# Machine-learning estimates for known or invented materials

Co2MnGe(100) (Fm-3m)/NaErS2(0001) (R-3m) was studied in ML-r²SCAN+rVV10 with HSE06 band edges (remark: this method failed a lab check; 4f levels left out), where its barrier height ΦBn equals 0.81 eV.
Ni3Se2(01-12) (R32)/SrO2(001) (I4/mmm) was studied in ML-r²SCAN+rVV10 with HSE06 band edges (remark: this method failed a lab check), where its barrier height ΦBn equals 3.40 eV.
Within ML-r²SCAN+rVV10 with HSE06 band edges, Au(100) (Fm-3m)/Sn2S3(101) (Pnma) (remark: this method failed a lab check) is found to have a barrier height ΦBn of 0.50 eV.
Within ML-r²SCAN+rVV10 with HSE06 band edges, LiGa(110) (Fd-3m)/KTbS2(0001) (R-3m), lattice match 3 (remark: this method failed a lab check; 4f levels left out) is found to have a barrier height ΦBn of 2.72 eV.
P-3m1 Ti2O(10-10) on P2/c ScTaO4(010) was studied in ML-r²SCAN+rVV10 with HSE06 band edges (remark: this method failed a lab check), where its barrier height ΦBn equals 1.05 eV.
Within ML-r²SCAN+rVV10 with HSE06 band edges, Al(111) (Fm-3m)/TaBO4(110) (I4_1/amd) (remark: this method failed a lab check) is found to have a barrier height ΦBn of 0.78 eV.
NiSb2(101) (Pnnm)/CdSe(10-10) (P6_3mc) was studied in ML-r²SCAN+rVV10 with HSE06 band edges (remark: this method failed a lab check), where its barrier height ΦBn equals 0.31 eV.
NbN(100) (Fm-3m)/LaSF(001) (P4/nmm) was studied in ML-r²SCAN+rVV10 with HSE06 band edges (remark: this method failed a lab check), where its barrier height ΦBn equals -0.26 eV.